Within ML-r²SCAN, the (101) surface of triclinic Ca$_{7}$AlCdGa$_{3}$O$_{19}$ (space group #1) is found to have a VBM depth below vacuum of 4.72 eV. The (0001) surface of rhombohedral Cs$_{2}$SnTe$_{2}$ (space group #166) was studied in ML-r²SCAN+rVV10, where its VBM depth below vacuum equals 2.27 eV. Within ML-r²SCAN, the (20-1) surface of Mg2Mn2Si3Mo2O14 (space group P-1) is found to have a VBM depth below vacuum of 4.94 eV. The (1-10) surface of triclinic Rb$_{2}$ZnSn (space group #2) was studied in ML-r²SCAN+rVV10, where its VBM depth below vacuum equals 2.07 eV. The (001) surface of orthorhombic Na$_{2}$SnTe$_{2}$S (space group #36) was studied in ML-r²SCAN+rVV10, where its VBM depth below vacuum equals 5.23 eV. The (100) surface of orthorhombic MgZnSeS (space group #33) was studied in ML-r²SCAN, where its VBM depth below vacuum equals 6.44 eV. Within ML-r²SCAN+rVV10, the (10-14) surface of MgZnH8C6O8 (space group R-3) is found to have a VBM depth below vacuum of 6.64 eV. The (321) surface of orthorhombic Mn$_{3}$Se$_{2}$Te (space group #72) was studied in ML-r²SCAN, where its VBM depth below vacuum equals 5.48 eV. Within ML-r²SCAN+rVV10, the (111) surface of orthorhombic hafnium oxide (space group #60) is found to have a VBM depth below vacuum of 7.06 eV. Within ML-r²SCAN+U, the (010) surface of orthorhombic FeAsO$_{3}$ (space group #36) is found to have a VBM depth below vacuum of 6.36 eV. Within ML-r²SCAN+rVV10, the (010) surface of monoclinic Ga$_{2}$SSe$_{2}$ (space group #9) is found to have a VBM depth below vacuum of 5.96 eV. Within ML-r²SCAN, the (11-20) surface of K4Zn7Sn6P10 (space group R3m) is found to have a VBM depth below vacuum of 3.84 eV.